Output of a DFT surrogate for possibly hypothetical materials (not first-principles results).

| Compound | Theory | Remark | Effective work function [eV] |
|---|---|---|---|
| Ir3Ta gate electrode on a-Al2O3 | ML-r2SCAN | a learned potential made the glass; this method failed a lab check | 4.66 |